Output of a DFT surrogate for materials that may not exist (not first-principles results)

[ML-r2SCAN+rVV10] Pb(001) on TiSi-ended Ti5Si3(0001) (Mn5Si3 structure) (remark: this method failed a lab check): ideal work of separation = 1.50 J/m²
[an ML model of a dielectric-dependent hybrid+SOC] β-Al1.25In0.25Ga0.5O3/β-In0.25Ga1.75O3 on β-Al1.5Ga0.5O3(001) (remark: this method failed a lab check): band offset VBM(β-Al1.25In0.25Ga0.5O3) − VBM(β-In0.25Ga1.75O3) = -0.24 eV
[ML-HSE06] Nb2CaO6 (space group Pmma, #51), (001) surface plane, from the bulk band edges: E_vac − E_VBM = 8.05 eV
[ML-HSE06] Si3N4 (space group P-3m1, #164), V_Si center (remark: further charges may be stable): acceptor ionization energy (0/-1) = 1.59 eV
[ML-r2SCAN+U] Mo2VO6F5 (space group P2/m, #10): bulk modulus B = 23.4 GPa
[ML-r²SCAN] Mo7AgBa24O48 (space group P1, #1): formation energy from the elements = -2.69 eV atom⁻¹
[ML-r²SCAN] WNi12Sn3 (space group P4/mmm): formation energy from the elements = -0.10 eV atom⁻¹
[ML-r²SCAN] ordered Al0.5In0.5Pd (space group Fm-3m, #225), V_In (q = 0) center, In-rich: formation energy = 1.23 eV
[ML-r²SCAN] Mo2CoO7F (space group P2/c, #13): hole eff. mass = 5.7 m_e
[ML-r2SCAN+rVV10] P4/mmm NbIr(100) on I-42m Cu2HgSiTe4(001) (remark: this method failed a lab check): ideal work of separation = 2.74 J/m²
[ML-r2SCAN with HSE06 band edges] ZnBeGe2As4 (space group I-4, #82), Tm_Zn center, in the growth that favours it most (remark: further charges may be stable): energy of defect formation with the Fermi level at the gap centre = 2.71 eV
[ML-r2SCAN+rVV10] amorphous In16.8Ca10.8Si8.6K6.9O56.8 (remark: a learned potential made the glass): elastic modulus = 68 GPa
[ML-r²SCAN] Au2BaSi2 (space group I4/mmm, #139), (101) surface plane: work function φ = 2.38 eV
[ML-HSE06] Tl2GeAs2S6 (space group F-43m, #216): high-frequency dielectric constant = 6.70
[ML-r²SCAN] Y4Mn4Sn7 (space group I4/mmm): predicted energy gap = 0.00 eV
[ML-r²SCAN] Ni3Mo–a-HfSiO4 interface, interfacial oxygen 4.5 nm⁻² (remark: a learned potential made the glass): unrelaxed work of adhesion = 1.53 J/m²